These calculated values have been blurred a little, so none is exact.

With approximate HSE06, the maximum saddle-point energy of jumps in which the solute moves for cadmium-vacancy-assisted migration of cadmium-site zinc in CdTe (cadmium telluride) (doubly negative) is 1.5 eV.
For Hf migration by the vacancy mechanism in Al2O3 (C2/m, θ-phase, on Al's site, paired with a vacancy of Al, charge -2), approximate r2SCAN gives the maximum saddle-point energy of jumps in which the solute moves as about 1.7 eV.
The approximate r2SCAN data give the maximum saddle-point energy of jumps in which the solute moves for Te migration by the vacancy mechanism in SiC (F-43m, 3C, on Si's site, paired with a vacancy of Si, charge +1, unpaired electrons: 1) as about 4.70 eV.
With exchange and correlation described by approximate r2SCAN, the maximum saddle-point energy of jumps in which the solute moves for S migration by the vacancy mechanism in AlN (P63mc, wurtzite, on N's site, paired with a vacancy of N, charge +2) (remark: The guest and the vacancy have formal charges of one sign, so they may repel, and be kept together only by the definition) is about 4.49 eV.
Modelling cobalt-vacancy-assisted migration of cobalt-site tungsten in cubic CoSi₂ (cobalt disilicide) (Fm3̄m, No. 225, fluorite-type) with approximate r2SCAN, one finds that the maximum saddle-point energy of jumps in which the solute moves is 2.99 eV.
For arsenic-vacancy-assisted migration of arsenic-site antimony in tetragonal GaInAs₂ (P4̄m2, No. 115, ordered zinc-blende, singly positive), we find the approximate HSE06 maximum saddle-point energy of jumps in which the solute moves to be about 2.4 eV.
We report the approximate r2SCAN maximum saddle-point energy of jumps in which the solute moves for oxygen-vacancy-assisted migration of oxygen-site chlorine in cubic Sc₂O₃ (scandium oxide) (Ia3̄, No. 206, bixbyite, triply positive) as 2.12 eV.
